Estimates, from a fitted model

# ML-estimated stiffness coefficient C11 [gigapascals]; ML-estimated bulk modulus K [GPa]; ML-estimated thermal conductivity [W/(m K)]
tetragonal Ga<sub>5</sub>Mg<sub>4</sub>Pd (P4/mmm) is 100, 66, 40.6
CGePd<sub>5</sub> is 230, 174, 19.8
BaCsF<sub>3</sub> is 66, 36.6, 1.55
H<sub>31</sub>Rb<sub>7</sub>Ti<sub>6</sub> is 41, 21.9, 2.16
La0.99Zr0.01B5.86 is 470, 175, 101
NiPt3 (Pm-3m) is 310, 255, 61
CaFI is 66, 24.4, 2.33
Fe0.8SiRh0.2 is 340, 198, 5.00
Hf<sub>0.75</sub>Y<sub>0.25</sub>O<sub>1.909</sub> is 340, 178, 2.41
BCr<sub>4</sub> is 420, 223, 11.6
LiNdSe<sub>6</sub>TaYb is 90, 59, 0.77
potassium magnesium chloride is 55, 29.3, 1.75
As<sub>6</sub>Ba<sub>6</sub>Co<sub>2</sub>Hg<sub>4</sub>O<sub>25</sub> is 110, 68, 1.34
CaF<sub>3</sub>K is 110, 50, 4.44
selenium disulfide is 15, 10.8, 2.19
Ti<sub>0.75</sub>Si<sub>0.25</sub>N<sub>0.91</sub> is 502, 251, 21.3
Mg<sub>2</sub>Na<sub>2</sub>O<sub>7</sub>Si<sub>2</sub> is 160, 85, 2.79
Fe<sub>0.33</sub>Ni<sub>0.67</sub> is 240, 179, 131
CoO<sub>4</sub>Pr<sub>2</sub> is 220, 134, 2.74
B<sub>2</sub>GdMn<sub>2</sub>O is 300, 152, 5.4
La<sub>2</sub>C<sub>2.5067</sub>O<sub>0.4423</sub> is 160, 99, 3.18
PbMg<sub>0.64</sub>Nb<sub>0.36</sub>O<sub>3</sub> is 170, 110, 1.53